Estimates from a network trained on simulations for known or invented materials:

BaCu₂F₆ (space group P2₁/m) / ML-r2SCAN and HSE06 / static dielectric constant 8
LaGaO₃ (space group Cm) / ML-r²SCAN / static dielectric constant 25
Tl₂CaTiTe₄ (space group I4̄2m) / ML-HSEsol / static dielectric constant 22
NiGa2O4 (space group Imma) / ML-r2SCAN+U and HSE06 / static dielectric constant 10
CeAl₂Cd₂SbN₆ (space group Cmc2₁) / ML-HSE06 / static dielectric constant 15
C4H8N10O6 (space group P-1) / ML-r2SCAN and r2SCAN+rVV10 / static dielectric constant 4.6
Ca₂FeSO₆ (space group P1̄) / ML-r2SCAN+U and HSE06 / static dielectric constant 14
In3Al8BP12 (space group Cc) / ML-r2SCAN and r2SCAN+rVV10 / static dielectric constant 11
Ba₂CaC₆O₆N₆ (space group R3̄) / ML-r²SCAN / static dielectric constant 8
CaGa9ZrO15(BO3) (space group P-1) / ML-r²SCAN / static dielectric constant 14
Cs₂Zr₂PdN₂Cl₈ (space group P1̄) / ML-r2SCAN+rVV10 and HSE06 / static dielectric constant 7
C₆H₆CdINO₃ (space group P1̄) / ML-PBEsol / static dielectric constant 5.1
Fr3Nb2SbO6F6 (space group P2/c) / ML-r²SCAN / static dielectric constant 24
Y₂C₂O₇ (space group P2₁/c) / ML-r²SCAN / static dielectric constant 10
RbLuMgAsS₅ (space group C2/m) / ML-r2SCANh / static dielectric constant 11
MnSb2S2O4F12 (space group P4/mbm) / ML-r2SCAN+U+rVV10 and HSE06 / static dielectric constant 4.8
KNpCl6 (space group R-3) / ML-r2SCAN+rVV10 / static dielectric constant 6.4
NaYbO2 (space group I41/amd) / ML-r2SCAN and PBEsol+U / static dielectric constant 15
Ba₃Sc₂O₆ (space group I4/mmm) / ML-r²SCAN / static dielectric constant 21
LaV7O19 (space group Cc) / ML-r²SCAN / static dielectric constant 20
BaAl₄Se₇ (space group Pmn2₁) / ML-r²SCAN / static dielectric constant 13
Sc(H2PO4)2·2H2O (space group P21/c) / ML-r2SCAN+U+rVV10 and HSE06 / static dielectric constant 5.7
SnSiS₃ (space group P4₁22) / ML-r²SCAN / static dielectric constant 22
Fe₃Te₂RuS₁₄ (space group Fdd2) / ML-HSE06 / static dielectric constant 13